Surrogate-model predictions

The Al_{N}–Ta_{Al} pair in AlN was studied in ML-estimated HSE06 hybrid DFT, where its binding energy of the complex for neutral pair from neutral constituents (energy cost of separating the pair) equals 3.41 eV.

Within ML-predicted HSE06 hybrid DFT, the As_{Si}–K_{i} pair in 4H-SiC is found to have a binding energy of the complex for (As_{Si}-K_{i})^0 from As_{Si}^+ + K_{i}^+ + 2 e⁻ (energy cost of separating the pair) of 0.27 eV.

The Fe_{In}–Li_{In} pair in cubic In2O3 was studied in surrogate HSE06 hybrid DFT, where its binding energy of the complex for (Fe_{In}-Li_{In})^2- from Fe_{In}^0 + Li_{In}^2- (energy cost of separating the pair) equals 0.07 eV.

Within estimated HSE06 hybrid DFT, the In_{Zr}–Si_{Zr} pair in monoclinic ZrO2 is found to have a binding energy of the complex for (In_{Zr}-Si_{Zr})^3- from In_{Zr}^- + Si_{Zr}^2- (energy cost of separating the pair) of -0.1 eV.

The Mg_{Hf}–Re_{Zr} pair in monoclinic HfZrO4 in No. 7 (chemically ordered alloy) was studied in ML-HSE06 hybrid DFT, where its binding energy of the complex for (Mg_{Hf}-Re_{Zr})^2- from Mg_{Hf}^2- + Re_{Zr}^0 (energy cost of separating the pair) equals 0.14 eV.

Fe on Al's site next to interstitial Cu in alpha-Al2O3 in R-3c was studied in ML-estimated HSE06 hybrid DFT, where its binding energy of the complex for (Fe_{Al}-Cu_{i})^3+ from Fe_{Al}^+ + Cu_{i}^2+ (energy cost of separating the pair) equals -0.15 eV.

Within estimated HSE06 hybrid DFT, Al on C's site next to Na on C's site in C in Fd-3m is found to have a binding energy of the complex for Fermi energy at mid-gap (energy cost of separating the pair) of 3.39 eV.

The Sn_{Ge}–V_{Si} pair in zincblende SiGe (chemically ordered alloy) was studied in ML-predicted HSE06 hybrid DFT, where its binding energy of the complex for (Sn_{Ge}-V_{Si})^2- from Sn_{Ge}^0 + V_{Si}^2- (energy cost of separating the pair) equals 0.75 eV.

Within ML-HSE06 hybrid DFT, the Li_{Hf}–O_{i} pair in m-HfO2 is found to have a binding energy of the complex for (Li_{Hf}-O_{i})^- from Li_{Hf}^- + O_{i}^0 (energy cost of separating the pair) of 1.55 eV.

Within ML-HSE06 hybrid DFT, the Sn_{Ga}–N_{i} pair in GaN is found to have a binding energy of the complex for Fermi energy at the conduction band edge (energy cost of separating the pair) of 0.68 eV.

Within ML-predicted HSE06 hybrid DFT, Ba on Ga's site next to a vacancy of Ga in beta-Ga2O3 in C2/m is found to have a binding energy of the complex for Fermi energy at the conduction band edge (energy cost of separating the pair) of -0.12 eV.

The Mg_{Y}–N_{i} pair in cubic Y2O3 in No. 206 was studied in ML-estimated HSE06 hybrid DFT, where its binding energy of the complex for neutral pair from neutral constituents (energy cost of separating the pair) equals 2.54 eV.

The Sn_{Ge}–Cu_{i} pair in Ge was studied in ML-HSE06 hybrid DFT, where its binding energy of the complex for neutral pair from neutral constituents (energy cost of separating the pair) equals 0 eV.

Within ML-estimated HSE06 hybrid DFT, the B_{Ga}–N_{i} pair in GaAs is found to have a binding energy of the complex for (B_{Ga}-N_{i})^+ from B_{Ga}^0 + N_{i}^+ (energy cost of separating the pair) of 0.62 eV.

Within ML-estimated HSE06 hybrid DFT, the Fe_{i}–N_{i} pair in hexagonal La2O3 in No. 164 is found to have a binding energy of the complex for (Fe_{i}-N_{i})^5+ from Fe_{i}^3+ + N_{i}^2+ (energy cost of separating the pair) of -0.43 eV.

The Re_{Ga}–Ni_{i} pair in GaP was studied in ML-predicted HSE06 hybrid DFT, where its binding energy of the complex for Fermi energy at the valence band edge (energy cost of separating the pair) equals -0.31 eV.

The Fe_{i}–O_{i} pair in molybdenite (MoS2) in No. 194 was studied in ML-HSE06 hybrid DFT, where its binding energy of the complex for (Fe_{i}-O_{i})^2+ from Fe_{i}^2+ + O_{i}^0 (energy cost of separating the pair) equals 0.25 eV.

Te on O's site next to a vacancy of Si in Si2N2O in Cmc21 was studied in ML-estimated HSE06 hybrid DFT, where its binding energy of the complex for (Te_{O}-V_{Si})^0 from Te_{O}^0 + V_{Si}^0 (energy cost of separating the pair) equals 6.45 eV.

The Cd_{Si}–F_{O} pair in alpha-quartz SiO2 in No. 154 was studied in ML-estimated HSE06 hybrid DFT, where its binding energy of the complex for (Cd_{Si}-F_{O})^3- from Cd_{Si}^2- + F_{O}^- (energy cost of separating the pair) equals -0.51 eV.

Within ML-HSE06 hybrid DFT, the Y_{Al}–V_{Al} pair in rhombohedral LaAlO3 in No. 167 is found to have a binding energy of the complex for (Y_{Al}-V_{Al})^+ from Y_{Al}^0 + V_{Al}^+ (energy cost of separating the pair) of 0.51 eV.

Within ML-estimated HSE06 hybrid DFT, the C_{i}–Fe_{i} pair in Si is found to have a binding energy of the complex for neutral pair from neutral constituents (energy cost of separating the pair) of 1.5 eV.

The Hf_{B}–O_{As} pair in cubic BAs in No. 216 was studied in estimated HSE06 hybrid DFT, where its binding energy of the complex for (Hf_{B}-O_{As})^+ from Hf_{B}^+ + O_{As}^0 (energy cost of separating the pair) equals 1.46 eV.

Within ML-estimated HSE06 hybrid DFT, the As_{O}–Nb_{Ti} pair in anatase TiO2 is found to have a binding energy of the complex for neutral pair from neutral constituents (energy cost of separating the pair) of 1.41 eV.

Within surrogate HSE06 hybrid DFT, the Si_{W}–Ni_{i} pair in 2H-WS2 is found to have a binding energy of the complex for Fermi energy at mid-gap (energy cost of separating the pair) of 1.19 eV.

Within surrogate HSE06 hybrid DFT, P on O's site next to Y on Ge's site in α-quartz GeO2 in P3121 is found to have a binding energy of the complex for Fermi energy at the conduction band edge (energy cost of separating the pair) of -0.54 eV.

Within estimated HSE06 hybrid DFT, Fe on In's site next to a vacancy of In in InGaZnO4 in P2/m (an ordered alloy) is found to have a binding energy of the complex for neutral pair from neutral constituents (energy cost of separating the pair) of 0.31 eV.

Within ML-predicted HSE06 hybrid DFT, B on In's site next to Na on In's site in zinc-blende InP in F-43m is found to have a binding energy of the complex for (B_{In}-Na_{In})^2- from B_{In}^0 + Na_{In}^2- (energy cost of separating the pair) of 0.2 eV.

Within ML-HSE06 hybrid DFT, the C_{Se}–Sr_{W} pair in 2H-WSe2 is found to have a binding energy of the complex for neutral pair from neutral constituents (energy cost of separating the pair) of 1.31 eV.